Estimates for ideal, clean interfaces

gallium (111) [Cmce]/titanium carbide (100) [Fm$\bar{3}$m] interface by ML-predicted r²SCAN+rVV10 -> work of separation 2.03 J/m²